K0.5Ag0.5TaO3–BiGa0.5In0.5O3 heterointerface (substrate: SrTiO3(001)); an ML model of a dielectric-dependent hybrid + SOC (remark: this method failed a lab check); electron barrier from the first layer into the second 0.59 eV
K0.5Ag0.5TaO3–Ba0.5Sr0.5Sn0.75Ge0.25O3 heterointerface (substrate: KNbO3(001)); an ML model of a dielectric-dependent hybrid + SOC (remark: this method failed a lab check); electron barrier from the first layer into the second -0.62 eV
PbHf0.75Sn0.25O3–SrHf0.5Ti0.5O3 heterointerface (substrate: KNbO3(001)); an ML model of a dielectric-dependent hybrid + SOC (remark: this method failed a lab check); electron barrier from the first layer into the second 0.70 eV
LaAl0.75Sc0.25O3–PbZr0.25Ti0.75O3 heterointerface (substrate: Ba0.5Ca0.5HfO3(001)); an ML model of a dielectric-dependent hybrid + SOC (remark: this method failed a lab check); electron barrier from the first layer into the second -2.40 eV
β-Al0.5In0.25Ga1.25O3–β-Al0.5Ga1.5O3 heterointerface (substrate: β-Al0.75In0.25GaO3(−201)); an ML model of a dielectric-dependent hybrid + SOC (remark: this method failed a lab check); electron barrier from the first layer into the second 0.04 eV
β-Al0.75La0.25GaO3–β-Al0.75Ga1.25O3 heterointerface (substrate: β-Al0.5In0.25Ga1.25O3(−201)); an ML model of a dielectric-dependent hybrid + SOC (remark: this method failed a lab check); electron barrier from the first layer into the second -0.21 eV
YSc0.25In0.75O3–BaTiO3 heterointerface (substrate: BaSnO3(001)); an ML model of a dielectric-dependent hybrid + SOC (remark: this method failed a lab check); electron barrier from the first layer into the second -1.79 eV
NaNb0.25Sb0.75O3–PbTiO3 heterointerface (substrate: Sr0.5Pb0.5Zr0.25Ge0.75O3(001)); an ML model of a dielectric-dependent hybrid + SOC (remark: this method failed a lab check); electron barrier from the first layer into the second -0.02 eV
β-In0.5Ga1.5O3–β-Al1.5In0.5O3 heterointerface (substrate: β-Ga2O3(010)); an ML model of a dielectric-dependent hybrid + SOC (remark: this method failed a lab check); electron barrier from the first layer into the second 1.33 eV
β-AlGaO3–β-Al1.5Sc0.5O3 heterointerface (substrate: β-Ga2O3(001)); an ML model of a dielectric-dependent hybrid + SOC (remark: this method failed a lab check); electron barrier from the first layer into the second 0.75 eV
β-In0.5Ga1.5O3–β-Al1.25In0.25Ga0.5O3 heterointerface (substrate: β-Ga2O3(−201)); an ML model of a dielectric-dependent hybrid + SOC (remark: this method failed a lab check); electron barrier from the first layer into the second 0.93 eV
CaZr0.5Ge0.5O3–PbTiO3 heterointerface (substrate: K0.5Ag0.5TaO3(001)); an ML model of a dielectric-dependent hybrid + SOC (remark: this method failed a lab check); electron barrier from the first layer into the second -2.45 eV
Ba0.5Ca0.5Hf0.25Sn0.75O3/Ba0.5Ca0.5SnO3 on AgTaO3(001); an ML model of a dielectric-dependent hybrid + SOC (remark: this method failed a lab check); electron barrier from the first layer into the second -1.07 eV
KTaO3–Sr0.5Pb0.5SnO3 heterointerface (substrate: KNbO3(001)); an ML model of a dielectric-dependent hybrid + SOC (remark: this method failed a lab check); electron barrier from the first layer into the second 0.24 eV
β-AlIn0.5Ga0.5O3/β-Al0.5Ga1.5O3 on β-Al0.5Ga1.5O3(001); an ML model of a dielectric-dependent hybrid + SOC (remark: this method failed a lab check); electron barrier from the first layer into the second 0.31 eV
Na0.5Ag0.5SbO3–AgNbO3 heterointerface (substrate: SrTiO3(001)); an ML model of a dielectric-dependent hybrid + SOC (remark: this method failed a lab check); electron barrier from the first layer into the second 0.94 eV
β-Al1.5Ga0.5O3–β-Al0.5In0.5GaO3 heterointerface (substrate: β-Al0.25In0.5Ga1.25O3(010)); an ML model of a dielectric-dependent hybrid + SOC (remark: this method failed a lab check); electron barrier from the first layer into the second -1.34 eV
KTaO3–KTa0.25Nb0.75O3 heterointerface (substrate: PbSnO3(001)); an ML model of a dielectric-dependent hybrid + SOC (remark: this method failed a lab check); electron barrier from the first layer into the second -0.58 eV
β-Al1.5In0.5O3–β-AlIn0.25Ga0.75O3 heterointerface (substrate: β-Al0.5In0.25Ga1.25O3(010)); an ML model of a dielectric-dependent hybrid + SOC (remark: this method failed a lab check); electron barrier from the first layer into the second -0.20 eV
PbSn0.25Ti0.75O3–La0.5Bi0.5GaO3 heterointerface (substrate: BiScO3(001)); an ML model of a dielectric-dependent hybrid + SOC (remark: this method failed a lab check); electron barrier from the first layer into the second 1.15 eV
β-AlGaO3–β-Al0.5In0.25Ga1.25O3 heterointerface (substrate: β-Ga2O3(010)); an ML model of a dielectric-dependent hybrid + SOC (remark: this method failed a lab check); electron barrier from the first layer into the second -0.86 eV
KSbO3–Na0.5Ag0.5SbO3 heterointerface (substrate: SrTiO3(001)); an ML model of a dielectric-dependent hybrid + SOC (remark: this method failed a lab check); electron barrier from the first layer into the second 0.83 eV
BiGaO3–SrSnO3 heterointerface (substrate: BaTiO3(001)); an ML model of a dielectric-dependent hybrid + SOC (remark: this method failed a lab check); electron barrier from the first layer into the second -0.15 eV
SrZrO3–SrSnO3 heterointerface (substrate: SrSnO3(001)); an ML model of a dielectric-dependent hybrid + SOC (remark: this method failed a lab check); electron barrier from the first layer into the second -1.79 eV